ML estimates for real and hypothetical materials.

1. Na2LiGdI6 (space group No. 5): ML-r2SCAN+rVV10 CBM effective mass 20 m_e
2. LiInCu2O4 (space group No. 129): ML-r²SCAN CBM effective mass 1.5 m_e
3. Li8Te3S (space group No. 139): ML-r²SCAN CBM effective mass 0.4 m_e
4. LaP7 (space group P21/c): ML-r²SCAN CBM effective mass 0.9 m_e
5. Sr2Ta2O7 (strontium pyrotantalate) (space group No. 221): ML-r2SCAN+rVV10 CBM effective mass 0.5 m_e
6. Cu3Sc2AlO6 (space group No. 164): ML-r²SCAN CBM effective mass 1.0 m_e
7. NiTe3AtSe3Cl (space group No. 1): ML-r2SCAN+rVV10 CBM effective mass 0.6 m_e
8. Pd2As2O7 (space group No. 15): ML-r²SCAN CBM effective mass 1.5 m_e